V2CrNaO7 (space group C2); ML-r2SCAN+U; hole effective mass: 7 m0
Cs2CdGe (space group Cmcm); ML-r2SCAN, without spin-orbit coupling, averaged at 300 K, over all directions; mean hole effective mass mh*: 1.3 m0